Estimates from a network trained on simulations for real and hypothetical materials (not first-principles results).

At the ML-HSE06 level, the (010) surface of HoCrB4 in Pbam (from the bulk band edges) (remark: 4f levels left out) shows an ionization energy of 4.73 eV.
According to ML-r2SCAN, trigonal Ta$_{3}$Zn$_{4}$Bi$_{2}$Pb$_{18}$ in P$\bar{3}$1m, No. 162 has a formation energy of 0.11 eV/atom.